Q: What does ML-r2SCAN+U and HSE06 give for CeNbNi2O6 (Cmce, no. 64)?
A: The ε_inf is 4.79.

Q: What does ML-PBEsol + spin-orbit coupling give for hafnium indium carbide (Hf2InC) (P63/mmc, no. 194)?
A: The electrical resistivity at 300 K is 12.6 μΩ cm.

Q: What does ML-DFT (r2SCAN) give for Re5Sn3Ti2 (P4/mmm, no. 123)?
A: The ΔE_f is -0.06 eV atom⁻¹.

Task: estimate the ML-r2SCAN+rVV10 result for RbRhSe2(10-14) (R-3m, no. 166).
Answer: E_vac − E_VBM 3.79 eV

Task: estimate the ML-DFT (r2SCAN) result for KMoS6ScSr(211) (P4/nmm, no. 129).
Answer: surface energy 0.29 J m-2

Task: estimate the ML-r2SCAN+rVV10 with HSE06 band edges result for interstitial Ni in RbSbS2 (P-1) (in the growth that favours it most) (remark: further charges may be stable).
Answer: formation energy with the Fermi level at midgap 1.17 eV

Q: What does ML-G0W0 with spin-orbit coupling give for Ac2NaNbO6 (P21/c, no. 14)?
A: The estimated energy band gap is 5.68 eV.

Q: What does ML-DFT (r2SCAN) give for MnS5Zn4 (Cm, no. 8) (at 300 K)?
A: The phonon thermal conductivity of the isotopically pure crystal is 22.5 W m⁻¹ K⁻¹.

Task: estimate the ML-r2SCAN+rVV10 result for glassy Si18Ti14Ge1.3O66.7 (remark: a learned potential made the glass).
Answer: mass density ρ_m 2.80 g/cm^3

Task: estimate the ML-DFT (r2SCAN) result for crystalline Hf3AlN4 on SiO2 (remark: a learned potential made the glass; this method failed a lab check).
Answer: effective work function 4.40 eV

Task: estimate the ML-r2SCAN+rVV10 with HSE06 band edges result for CaO(100) contacted by TiAl(001) (remark: this method failed a lab check).
Answer: E_c − E_F at the interface 0.90 eV

Q: What does ML-hybrid DFT (HSE06) give for glassy AsTe (atomic ratio As:Te = 31:69) (remark: a learned potential made the glass)?
A: The estimated band gap excluding tail states is 1.25 eV.

Q: What does ML-r2SCAN+rVV10 give for P4/nmm SnO(001) on Pbam PbZrO3(001) (remark: this method failed a lab check)?
A: The interface separation energy is 0.48 J m-2.

Q: What does ML-DFT (r2SCAN) give for glassy Sn25.2Al5.2In4.5O65 (remark: a learned potential made the glass)?
A: The DC dielectric constant is 14.1.

Task: estimate the ML-DFT (r2SCAN) result for PbScZr (P4/nmm, no. 129).
Answer: G 35.4 GPa

Task: estimate the ML-r2SCAN+rVV10 with HSE06 band edges result for substitutional N on the Te site in InSiTe3 (P-31m, no. 162) (remark: further charges may be stable).
Answer: (0/-) acceptor level above the valence band 0.07 eV

Task: estimate the ML-r2SCAN+rVV10 with HSE06 band edges result for Ba4Ta2O9(0001) contacted by Sm(0001) (remark: this method failed a lab check; 4f levels left out).
Answer: E_c − E_F at the interface 1.01 eV

Q: What does ML-DFT (r2SCAN) give for the (10-14) surface of MgHf4Co5 (R-3m)?
A: The electron work function is 3.70 eV.

Q: What does ML-hybrid DFT (HSE06) give for Mg2Cd3Hg4H6Cl12 (Pbam)?
A: The estimated energy band gap is 3.53 eV.

Task: estimate the ML-DFT (r2SCAN) result for AlPdScZn(210) (F-43m, no. 216).
Answer: meta-GGA (r2SCAN) adsorption energy for *H -0.62 eV

Task: estimate the ML-r2SCAN, quasi-harmonic to first order result for DyN3Ta3 (P2/m, no. 10).
Answer: r2SCAN-calculated average linear thermal expansivity at T = 300 K 5.9 ×10⁻⁶ K⁻¹

Q: What does ML-DFT (r2SCAN) give for pyrochlore gadolinium titanate(110)?
A: The surface energy is 1.17 J m-2.

Task: estimate the ML-DFT (r2SCAN) result for AlCNb3(131) (Cmcm, no. 63).
Answer: surface energy 2.49 J m-2

Q: What does ML-r2SCAN+U+rVV10 give for Mo3O18Te2U(010) (P2221, no. 17)?
A: The E_vac − E_VBM is 8.67 eV.